Task: estimate the ML-r²SCAN result for tetragonal LaHfRhGe2 in #119.
Answer: longitudinal speed of sound 4.47 km/s

Q: What does ML-r²SCAN give for tetragonal Ca4Ta3Ag in #115?
A: The longitudinal speed of sound is 3.49 km/s.

Task: estimate the ML-r²SCAN result for monoclinic Sr4RhSb in #15.
Answer: longitudinal speed of sound 3.02 km/s

Task: estimate the ML-r²SCAN result for ScTi2Al2 in P4/mbm.
Answer: longitudinal speed of sound 7.33 km/s

Q: What does ML-r²SCAN give for hexagonal Ca5CuAl5 in #187?
A: The longitudinal speed of sound is 5.65 km/s.

Task: estimate the ML-r²SCAN result for trigonal La3ZrAl3ZnS11 in #149.
Answer: longitudinal speed of sound 5.02 km/s

Task: estimate the ML-r²SCAN result for Ti5NbAlPd2Au in C2/m.
Answer: longitudinal speed of sound 5.23 km/s

Q: What does ML-r²SCAN give for Ba16Cd4InSn in C2/m?
A: The longitudinal speed of sound is 2.26 km/s.

Task: estimate the ML-r²SCAN result for tetragonal Cs4FeZn3 in #123.
Answer: longitudinal speed of sound 2.17 km/s

Q: What does ML-r²SCAN give for Sc2In3 in Fdd2?
A: The longitudinal speed of sound is 4.30 km/s.

Q: What does ML-r²SCAN give for Sn3Bi2Pd15Rh10 in Cmmm?
A: The longitudinal speed of sound is 4.66 km/s.

Task: estimate the ML-r²SCAN result for tetragonal Pa4Zn14CuAg3Pt6 in #111.
Answer: longitudinal speed of sound 3.94 km/s